| crystal | symmetry | case | method | remark | result |
|---|---|---|---|---|---|
| GeO₂ (110) | P4₂/mnm, No. 136 | - | ML-r²SCAN+rVV10 | - | ionization potential 8.17 eV |
| Sc₃Pd₄Al₂ | P3̄m1, No. 164 | - | ML-r2SCAN | - | predicted band gap E_g 0.00 eV |
| Sr₂ScAlS₅ | Cmc2₁, No. 36 | - | ML-r²SCAN+rVV10 | - | hole effective mass 1.41 m_e |
| amorphous Al74Zr19Mg7 oxide | - | - | ML-r²SCAN+rVV10 | a learned potential made the glass | E_form -3.30 eV/atom |
| Rh₃Se₈–SiGe(100) interface | - | - | ML-r²SCAN with HSE06 band edges | this method failed a lab check | Φ_Bn 0.52 eV |
| CdMnSnO₄ | P4₁22, No. 91 | - | ML-r²SCAN+U | - | bulk elastic modulus 143 GPa |
| amorphous Al51Y49 oxynitride with 13% N | - | - | ML-r²SCAN+rVV10 | a learned potential made the glass | E_form -3.25 eV/atom |
| B₄C | R3̄m, No. 166 | Si at the C position (Si_C) | ML-DD-RSH-CAM | further charges may be stable | (0/+1) level relative to the valence band maximum 0.67 eV |
| Ti₈MoIr₂W₄ | P3̄m1, No. 164 | - | ML-r2SCAN | - | formation energy -0.37 eV/atom |
| LaV₂Ni₄As₂Pd₂ | C2/m, No. 12 | - | ML-r2SCAN | - | predicted band gap E_g 0.00 eV |
| 1L-ZrNCl contacted by 1T-TaSe₂ | - | - | ML-r²SCAN+rVV10 with HSE06 band edges | this method failed a lab check | Φ_Bn 0.43 eV |
| orthorhombic La₄O₄Se₃(010)/cubic IrP₃(100) interface | - | - | ML-r²SCAN+rVV10 with HSE06 band edges | - | E_v(La₄O₄Se₃) - E_v(IrP₃) -1.47 eV |